These calculated values have been blurred a little, so none is exact

At the approximate HSE06 level, Al substituting for Hf next to substitutional Ba on the Hf sublattice in baddeleyite-type HfO2 (remark: the host may rearrange around Al_Hf–Ba_Hf(0); the host may rearrange around Al_Hf(+1); the host may rearrange around Ba_Hf(+1); a lower state of Ba_Hf(+1) may be missing) shows a complex binding energy with E_F at the host's own trapped hole's level of 0.62 eV.